Machine-learning estimates, not calculations

ML-predicted r2SCAN+rVV10 gives erbium arsenide (100) [Fm-3m] on a molybdenum diselenide (0001) [P63/mmc] substrate (remark: this method failed a lab check: work of separation) an ideal work of separation of 0.51 J/m².
ML-predicted r2SCAN+rVV10 gives cadmium(10-11) [P63/mmc] on a cesium hydride (100) [Fm-3m] substrate (remark: this method failed a lab check: work of separation) an ideal work of separation of 0.67 J/m².
ML-predicted r2SCAN+rVV10 gives indium(101) [I4/mmm] on a Ba2ZrO4(001) [I4/mmm] substrate (remark: this method failed a lab check: work of separation) an ideal work of separation of 0.73 J/m².
ML-predicted r2SCAN+rVV10 predicts that Pd7Se4(100) [P21212] on a tantalum triselenide (001) [P21/m] substrate has an ideal work of separation of 1.18 J/m².
ML-predicted r2SCAN+rVV10 gives P6/mmm TaB2(0001) on Fddd TiGe2(111) an ideal work of separation of 3.81 J/m².
ML-predicted r2SCAN+rVV10 gives Nb5B6(010) [Cmmm] on a thorium diselenide (100) [Pnma] substrate (remark: this method failed a lab check: work of separation) an ideal work of separation of 2.1 J/m².
ML-predicted r2SCAN+rVV10 gives erbium(0001) [P63/mmc] on a TiRu(111) [Pm-3m] substrate an ideal work of separation of 3.96 J/m².
ML-predicted r2SCAN+rVV10 predicts that zinc sulfide (100) [F-43m] on an InGaP2(112) [P-4m2] [zincblende (110)] substrate has an ideal work of separation of 0.76 J/m².
ML-predicted r2SCAN+rVV10 gives the tin(100)–iridium oxide (100) (rutile type) interface (remark: this method has passed no lab check, and failed one on pairs that react) an ideal work of separation of 2.29 J/m².
ML-predicted r2SCAN+rVV10 gives Pnma ZrGe(010) on P6/mmm HfB2(10-11) an ideal work of separation of 3.08 J/m².
ML-predicted r2SCAN+rVV10 gives Fm-3m TbAs(100) on R-3c AlF3(10-14) (remark: this method failed a lab check: work of separation) an ideal work of separation of 0.78 J/m².
ML-predicted r2SCAN+rVV10 gives P6/mmm MgB2(10-11) on P4/nmm NaMgAs(101) (remark: this method failed a lab check: work of separation) an ideal work of separation of 0.81 J/m².
ML-predicted r2SCAN+rVV10 gives Ir3Si(101) [I4/mcm] on a scandium arsenide (100) [Fm-3m] substrate an ideal work of separation of 2.66 J/m².
ML-predicted r2SCAN+rVV10 gives Rb2HgO2(001) [I4/mmm] on a tetraindium triselenide (010) [Pnnm] substrate an ideal work of separation of 0.34 J/m².
ML-predicted r2SCAN+rVV10 predicts that Be(0001) on W-ended W2B(001) (CuAl2 structure) (remark: this method has passed no lab check, and failed one on pairs that react) has an ideal work of separation of 4.82 J/m².
ML-predicted r2SCAN+rVV10 predicts that Pm-3m ErMg(100) on R-3c Ni3C(11-23) has an ideal work of separation of 4.02 J/m².
ML-predicted r2SCAN+rVV10 predicts that LaCuO3(01-12) [R-3c] on a Nb3Te(111) [Pm-3n] substrate has an ideal work of separation of 6.59 J/m².
ML-predicted r2SCAN+rVV10 predicts that the cobalt(0001)–magnesium aluminate (001) (spinel type) interface (remark: this method failed a lab check: a work of adhesion's change between two substrates) has an ideal work of separation of 0.99 J/m².
ML-predicted r2SCAN+rVV10 predicts that nickel(110) [Fm-3m] on a Cu2MgSiS4(010) [Pmn21] substrate (remark: this method failed a lab check: work of separation) has an ideal work of separation of 1.72 J/m².
ML-predicted r2SCAN+rVV10 predicts that R-3m Bi(0001) on Pm-3m ScAl3(100) has an ideal work of separation of 0.82 J/m².
ML-predicted r2SCAN+rVV10 predicts that CoGa(110) [Pm-3m] on a barium hydride (100) [Pnma] substrate (remark: this method failed a lab check: work of separation) has an ideal work of separation of 1.5 J/m².
ML-predicted r2SCAN+rVV10 gives the calcium(001)–lithium metasilicate (100) (lithium metasilicate type) interface (remark: this method failed a lab check: a work of adhesion's change between two substrates) an ideal work of separation of 0.56 J/m².
ML-predicted r2SCAN+rVV10 gives Pm-3m MgPd(110) on Pm-3m ErMg(111) an ideal work of separation of 2.39 J/m².
ML-predicted r2SCAN+rVV10 gives lithium hydride (100) [Fm-3m] on a CZTS(001) [I-4] substrate an ideal work of separation of 0.71 J/m².